Output of a DFT surrogate for known or invented materials (not calculations)

formula, symmetry, method, remark, predicted smallest direct gap [eV]
CdCeV2O8, C2/m, ML-r²SCAN, -, 2.05
YIn3Ti2Se10, C2/m, ML-HSE06, -, 1.06
FeCr(BO3)2, R-3, ML-r2SCAN+U+rVV10, -, 2.16
Rb7K2Pt2B4Bi5, P21/m, ML-HSE06, -, 1.38
K2Se (dipotassium selenide), P31m, ML-r²SCAN, -, 2.50
Be2NBr, R-3m, ML-GW (G₀W₀@r2SCAN), -, 6.18
Bi2HgS4, R-3m, ML-r2SCAN+D4, -, 1.13
Be4AlPTe4, I-4, ML-r2SCAN+rVV10, -, 2.36
Sr2CaTe3, P-3m1, ML-HSE06, -, 3.22
Na4MnPtSe6, C2, ML-HSE06, -, 0.98
C10H10OMn, P-1, ML-r2SCAN+rVV10, -, 2.93
NiMn3O7, R-3, ML-HSE06, -, 3.26
CsCuZnHfSe4, Ama2, ML-HSE06, -, 2.94
BaRb2(CO3)2, P-3, ML-r2SCAN+rVV10, -, 4.44
K2La2Zn3PdO8, P21/c, ML-r²SCAN, -, 1.76
Sr4V2O4(Te2O5)(TeO3)4, Fdd2, ML-r²SCAN, -, 3.15
Rb2AgPbBr5, Cmc21, ML-r2SCAN+rVV10, -, 2.91
Ga3VO6, Pna21, ML-HSE06, -, 2.96
BiCuF5, C2/c, ML-r²SCAN, -, 1.75
LiSr2AgB2Se6, P21/c, ML-r²SCAN, -, 2.18
PtTaO4, Imm2, ML-r²SCAN, -, 0.65
Ca4Cr2O7, P21/c, ML-r2SCAN+rVV10, -, 2.18
KFrH2Br4, C2/c, ML-HSE06, -, 5.43
C7H14Br2O3, Pmn21, ML-HSE06, -, 5.74
NiCuMnO4, Pmc21, ML-r2SCAN+U, -, 0.79
Ca2Ta2O7, Imma, ML-GW (G₀W₀@r2SCAN), -, 5.51
C26H32N4NiO4P2S4, P-1, ML-r2SCAN+rVV10, -, 1.81
Ba7Ca2Mn3Ru2O20, C2/m, ML-r2SCAN+U, -, 0.68
C4H5TbN2O7S, P-1, ML-HSE06, 4f levels left out, 4.42
Gd3Ga4Si2O4N7, P4bm, ML-HSE06, -, 3.71
TlLiPbBr4, Imma, ML-HSE06, -, 3.70
PtSiP4, P21/c, ML-r2SCANh, -, 1.17